Neural-network predictions for real and hypothetical materials (not first-principles results)

Hf2V2ZnN2O7 [P-421m]; ML-r2SCAN+rVV10; magnetic moment 0.000 μB/atom
Ta$_4$NiGa [P4/mcc, no. 124]; ML-DFT-r2SCAN; magnetic moment 0.001 μB/atom
Hf$_6$Mg$_3$Al$_8$Fe [P2/m, no. 10]; ML-DFT-r2SCAN; magnetic moment 0.001 μB/atom
Cs$_3$TlCe$_2$Se$_6$ [C2/m, no. 12]; ML-r2SCAN+rVV10; magnetic moment 0.000 μB/atom